Estimates, from a fitted model

For each compound: ML-estimated formation enthalpy [eV per atom]; ML-estimated atomic volume [Å^3]; ML-estimated modulus of compression [GPa]; ML-estimated Debye temperature Θ_D [K]; ML-estimated elastic modulus E [gigapascals]
ScNi2B = -0.57 11.7 170 465 207
LiAlH2CO5 = -2.07 9.3 44 549 77
Lu2La = -0.09 32 41 163 55
GaS3 = -0.60 23 23 254 38.6
YYbO3 = -3.87 13.9 150 439 193
O5Si2Sr = -3.26 12.0 110 554 145
CuCa2 (Fddd) = -0.10 30 28 239 30.3
Gd5Sn3 (P63/mcm) = -0.81 29 57 217 88
Pd4AlLa = -0.85 17.7 130 288 131
MgSr2N2 = -0.76 19.2 70 353 91
YAgS2 (Pnma) = -1.56 23 61 241 60
ErOF = -4.23 12.8 150 402 192
P4In = -0.16 20 57 300 71
EuBr3 = -2.03 30 24 149 28.8
Cd3BeSe4O13 = -1.30 14.2 47 287 57
Ba3N2 (Ia-3) = -0.66 28 39 168 36.8